According to ML-r²SCAN, HfAu₂Te₃ (space group No. 12) has a phonon free energy Fph(1000 K) of -541 meV atom⁻¹.
At the ML-r²SCAN level, Sc9TiGa4N4 (space group P-3m1) shows a phonon free energy Fph(1000 K) of -286 meV atom⁻¹.
According to ML-r²SCAN, PdRb₂H₄ (space group No. 136) has a phonon free energy Fph(1000 K) of -208 meV atom⁻¹.
At the ML-r²SCAN level, Sc8C3As4 (space group R-3m) shows a phonon free energy Fph(1000 K) of -293 meV atom⁻¹.
At the ML-r2SCAN+U level, V₃Zn₂O₈ (space group No. 12) shows a phonon free energy Fph(1000 K) of -200 meV atom⁻¹.
According to ML-r²SCAN, Sr₇ZrAl₆O₁₈ (space group No. 148) has a phonon free energy Fph(1000 K) of -228 meV atom⁻¹.
According to ML-r²SCAN, Na3ZnBi2 (space group Pmm2) has a phonon free energy Fph(1000 K) of -532 meV atom⁻¹.
At the ML-r²SCAN level, NaSr(BH4)3 (space group Pna21) shows a phonon free energy Fph(1000 K) of 7 meV atom⁻¹.
At the ML-r2SCAN+rVV10 level, Sn₂O₅S (space group No. 39) shows a phonon free energy Fph(1000 K) of -252 meV atom⁻¹.
According to ML-r²SCAN, GaMnY₃S₇ (space group No. 31) has a phonon free energy Fph(1000 K) of -353 meV atom⁻¹.
At the ML-r2SCAN+rVV10 level, NiTl₃Dy₃K₃S₈ (space group No. 28) shows a phonon free energy Fph(1000 K) of -454 meV atom⁻¹.
According to ML-r²SCAN, Cu2SiSe2Te (space group Cmc21) has a phonon free energy Fph(1000 K) of -417 meV atom⁻¹.
According to ML-r2SCAN+rVV10, PI5 (space group Pbcm) has a phonon free energy Fph(1000 K) of -572 meV atom⁻¹.
According to ML-r2SCAN+U, ScMn₂BiO₆ (space group No. 146) has a phonon free energy Fph(1000 K) of -236 meV atom⁻¹.
At the ML-r²SCAN level, VSrTeO₆ (space group No. 163) shows a phonon free energy Fph(1000 K) of -213 meV atom⁻¹.
According to ML-r2SCAN+U, BiMnP₃S₅O₄ (space group No. 4) has a phonon free energy Fph(1000 K) of -272 meV atom⁻¹.